Estimates from a network trained on simulations for real and hypothetical materials (not first-principles results):

We ran ML-r2SCAN with HSE06's shift on (Al₂O₃)₀.₃₄₃(SiO₂)₀.₃₄₃(B₂O₃)₀.₁₄₉(GeO₂)₀.₁₆₄ glass (remark: a learned potential made the glass; this method failed a lab check) and found that its estimated Tauc gap energy E_T is 5.51 eV. When 2L-InSiTe₃ is calculated with ML-r2SCAN+rVV10 (remark: this method failed a lab check), the work of separation is 0.260 J m⁻².